Estimates, from a fitted model

Each compound, then its ML-estimated band gap [eV]
In$_{4}$ZnTm$_{2}$S$_{10}$ is 2.23
Eu3As4S9 is 1.67
W$_{2}$ErGdO$_{9}$ is 4.16
PbTbO$_{3}$ [R$\bar{3}$c] is 2.10
CuSe3.92AuTe0.08 is 0.56
ZrCdKO$_{3}$F is 4.51
PAsSe$_{2}$O$_{8}$ is 4.50
RbSn$_{0.2}$Ge$_{0.8}$Br$_{3}$ is 2.41